Q: What does ML-GGA-PBEsol give for a (10-12)-oriented surface of Cu2HfGa in P6_3/mmc?
A: The surface formation energy is 2.06 J m⁻².

Task: estimate the ML-r²SCAN result for a (100)-oriented surface of LiW4Os5 in C2/m.
Answer: surface formation energy 2.87 J m⁻²